Surrogate-model predictions

* tetragonal W2B (211)/hexagonal Ti2GaC (0001): estimated r2SCAN+rVV10 work of separation 5.5 J/m²
* cubic HfRu (100)/wurtz-stannite AgCd2GaS4 (100): estimated r2SCAN+rVV10 (remark: this method failed a lab check: work of separation) work of separation 2.66 J/m²